Properties predicted by machine learning for materials that may not exist

When TiMn2CoB2 in Cm is calculated with ML-r2SCAN, the ΔEf is -0.5 eV atom⁻¹. We ran ML-r²SCAN+rVV10 on CuAlBi in P-3m1 and found that its ΔEf is 0.0 eV atom⁻¹. When C22H36MnSb6S12 in P-1 is calculated with ML-r²SCAN+rVV10, the ΔEf is -0.2 eV atom⁻¹. When Y2AgCuO4 in I4/mmm is calculated with ML-r2SCAN, the ΔEf is -2.4 eV atom⁻¹. When K3Se2S in P-62m is calculated with ML-r²SCAN+rVV10, the ΔEf is -1.1 eV atom⁻¹. We ran ML-r²SCAN+rVV10 on Dy2Al2Cr2In10Se7 in P1 and found that its ΔEf is -0.6 eV atom⁻¹. When Ba4NiP2F5 in P1 is calculated with ML-r2SCAN, the ΔEf is -2.9 eV atom⁻¹. We ran ML-r²SCAN+rVV10 on protactinium(III) iodide (PaI3) in Pmmn and found that its ΔEf is -1.1 eV atom⁻¹.